These calculated values have been blurred a little, so none is exact

Crystal  Space group  Case  Functional  Remark  Result
β-Ga2O3  -  Zn on Ga's site next to interstitial Ga  approximate HSE06  -  binding energy (positive if they attract) (Zn_Ga(-1) + Ga_i(+3) → Zn_Ga–Ga_i(+2)) 2.12 eV
Hf0.5Zr0.5O2 in hafnia's polar orthorhombic form, with Hf and Zr in alternate (001) planes  -  vacancy on the O sublattice and a single Al atom replacing Hf on neighbouring sites  approximate HSE06  -  pair binding energy at total charge -1 0.67 eV
InGaZnO4  P2/m  F on O's site next to Sn on Ga's site, an ordered alloy  approximate HSE06  -  complex binding energy for total charge +2 -1.26 eV
Ge-I  -  C_Ge-V_Ge complex  approximate HSE06  -  neutral binding energy -0.1 eV
ZrO2  P21/c  Au in interstitial configuration in the +3 charge state, monoclinic  approximate r2SCAN  -  kinetic barrier to long-range diffusion (within the (1 0 0) plane) 4.28 eV
wurtzite GaN  -  S on N's site next to interstitial N  approximate HSE06  -  thermodynamic charge transition level (+1/0) from the valence band 1.1 eV
4H-SiC  -  interstitial C atom adjacent to interstitial F  approximate HSE06  the host may rearrange around C_i–F_i(+1); the host may rearrange around C_i–F_i(0)  +1/0 level, VBM-referenced 1.56 eV
bulk 2H-WSe2  -  Mo interstitial in charge state +1, unpaired electrons: 5  approximate r2SCAN  -  energy barrier for diffusion (excluding formation) (within the (0 0 1) plane) 0.24 eV
monoclinic HfO2  -  extra Cu atom between lattice sites as a nearest neighbour of Zr substituting for Hf  approximate HSE06  -  binding energy associated with Zr_Hf(0) + Cu_i(+2) → Zr_Hf–Cu_i(+2) 0.01 eV
beta-Si3N4  P63/m  Ge_Si-V_Si complex  approximate HSE06  Ge_Si–v_Si can rearrange into a lower defect; v_Si can rearrange into a lower defect  binding energy for all-neutral constituents 0.63 eV
α-Al2O3  -  magnesium atom occupying an aluminum site paired with zirconium at an aluminum site  approximate HSE06  -  transition level above valence band (0/-1) 6.75 eV
Cu2O  -  K interstitial carrying total charge +1, cuprite  approximate HSE06  -  rate-limiting migration barrier (in all three dimensions) 0.54 eV
WS2  -  Ti on interstitial sites [+2], bulk 2H, unpaired electrons: 2  approximate r2SCAN  r2SCAN's barrier changed by -0.15 eV from the smaller supercell to the larger, so it may not be converged in the cell's size  migration enthalpy (within the (0 0 1) plane) 1.37 eV
cubic GaAs  -  nearest-neighbor pair of silicon substituting for arsenic and gallium substituting for arsenic  approximate HSE06  -  transition level above valence band (-2/-3) 1.43 eV
zinc-blende ZnSe  F-43m  N on Se's site next to a vacancy of Se  approximate HSE06  -  binding energy of the complex formed via N_Se(-1) + v_Se(+2) → N_Se–v_Se(+1) 0.76 eV
GeO2  P3121  vacancy-mediated Cl diffusion, α-quartz, on O's site, paired with a vacancy of O, charge +1  approximate r2SCAN  -  migration barrier (along [0 0 1]) 3.06 eV
bixbyite Y2O3  -  one Zr atom in place of a host Y atom as a nearest neighbour of Al substituting for Y  approximate HSE06  -  +1/0 level, VBM-referenced 5.17 eV
ZB InP  -  N_P substitutional defect immediately neighbouring Cd substituting for In  approximate HSE06  -  equilibrium binding energy at the valence band's top 0.39 eV
CuAu-I ordered InGaAs2  P-4m2  Si on In's site next to a vacancy of Ga, an ordered alloy  approximate HSE06  Si_In–v_Ga can rearrange into a lower defect  transition level above valence band (-1/-2) -0.29 eV
rhombohedral LaAlO3  -  Mg_Al-Sr_La pair  approximate HSE06  the host may rearrange around Mg_Al–Sr_La(+2)  binding energy evaluated at the valence band's top 0.13 eV
hexagonal La2O3  -  substitutional Al on the La site immediately neighbouring the O vacancy  approximate HSE06  -  thermodynamic +2/+1 level above the valence band 3.21 eV
cubic In2O3  -  N on O's site next to Zn on In's site  approximate HSE06  -  binding energy with pair and constituents neutral 1.25 eV
anatase TiO2  I41/amd  Mg on Ti's site next to Mg on Ti's site  approximate HSE06  -  pair binding energy for a Fermi level at mid-gap -0.64 eV
zinc-blende AlAs  F-43m  Al vacancy and the H interstitial on neighbouring sites  approximate HSE06  v_Al–H_i can rearrange into a lower defect; v_Al can rearrange into a lower defect  binding energy in the neutral charge state 2.31 eV